Estimates, from a fitted model

ML-estimated highest phonon frequency [cm⁻¹]:
CrGaS3: 430
Er3Tm2Cl3O6: 663
Al0.12Ga0.38Ca0.025In0.475P: 420
Nb4Pb3O13: 853
In1.97Ga0.03S3: 366
Rb12Cd9As4P6: 262
BaMn5S6O24: 1239
Y3ZnMo3S2N11: 1117